Approximate values from a learned model for materials that may not exist:

Compound  Method  n-SBH [eV]
gold(001)/spinel-type zinc gallate (001)  ML-r2SCAN+rVV10 with HSE06 band edges  1.5
platinum(111)/boron nitride (0001) (layered boron nitride type)  ML-r2SCAN+rVV10 with HSE06 band edges  4.1